Rough figures, taken from calculations and perturbed at random.

The segregation energy per point defect for a Σ17(223) grain boundary in Ir with H in hole 2 and C in hole 3 and N for its roomy atom and P for its tight atom, according to approximate DFT (r2SCAN), is -1.2 eV.
The segregation energy per point defect for a Σ11(113) grain boundary in Rh with N in hole 1, in a 2-fold cell, according to approximate DFT (r2SCAN), is about -0.2 eV.
As for the O-decorated Σ19(116) Cu grain boundary (boundary model 2, interstitial site 1), the segregation energy per point defect with approximate r2SCAN (Ansatz, relaxing) comes out at -0.87 eV.
The approximate r2SCAN (Ansatz, on a learned potential's structure, mesh ang: 32) segregation energy per point defect for the Cu Σ5(210) GB with interstitial C (site 2) and substitutional S (large-volume site) is -0.65 eV.
Within approximate r2SCAN (Ansatz, on a learned potential's structure, mesh ang: 32), the segregation energy per point defect for a Ru (11-22) GB whose interstitial sites 1 and 3 are occupied by C and O solutes respectively comes to about -0.55 eV.
[approximate r2SCAN (VASP, on a learned potential's structure, coarse mesh, grain ang: 14, relaxed ang: 10)] The segregation energy per point defect for a (10-15) GB in Ru with S occupying interstitial site 3 and O substituting for Ru at the expanded site is about -1.94 eV.
Using approximate HSE06 (Ansatz, on a learned potential's structure, mesh ang: 26), we find that the segregation energy per point defect for the S-doped Mo Σ3(111) grain boundary (interstitial sites 1 and 3 both occupied) is -2.59 eV.
For the S-doped Cu Σ17(410) grain boundary (tight substitutional site), the segregation energy per point defect at the approximate DFT (r2SCAN) level of theory is -0.73 eV.
According to approximate LDA (VASP, on a learned potential's structure), the segregation energy per point defect for a Σ5(310) molybdenum grain boundary with carbon segregated to interstitial site 3 in a 2-fold supercell equals about -2.4 eV.
